Formula	Symmetry	Functional	589 nm absorption coefficient due to k-conserving transitions [per μm]
C10H12Br2O4	P-1	ML-r²SCAN+rVV10 shifted to the HSE06 gap	0.0
NaYS2O8	R-3	ML-r²SCAN shifted to the HSE06 gap	0.0
HgMg2Sb5Te6As	P21	ML-r²SCAN shifted to the HSE06 gap	39.4
Rb2InUCl6	C2/m	ML-r²SCAN+U shifted to the HSE06 gap	0.0
CeNa2Br6	R-3	ML-r²SCAN+rVV10 shifted to the HSE06 gap	0.0
LiBe4SbO7	P63mc	ML-r²SCAN shifted to the HSE06 gap	0.0
Ag2LiCl3	Cc	ML-r²SCAN+rVV10 shifted to the HSE06 gap	0.0
Y3Rb2KFr6F18	P1	ML-r²SCAN shifted to the HSE06 gap	0.0
AlBiCa2O5	P-1	ML-r²SCAN shifted to the HSE06 gap	0.0
Zn2Si2As3P	C2	ML-r²SCAN shifted to the HSE06 gap	0.1
WNiDyNaO6	P1	ML-r²SCAN+U shifted to the HSE06 gap	0.0
TiSr2O4	P21/m	ML-r²SCAN+rVV10 shifted to the HSE06 gap	0.0
MnCaSrSe3	Cmcm	ML-r²SCAN+rVV10 shifted to the HSE06 gap	0.0
K2US4	I4/mmm	ML-r²SCAN shifted to the HSE06 gap with spin–orbit coupling	19.3
Pd12O6BrCl11	P21	ML-r²SCAN shifted to the HSE06 gap	0.2
Ra(BF4)(PF6)	P-62m	ML-r²SCAN shifted to the HSE06 gap	0.0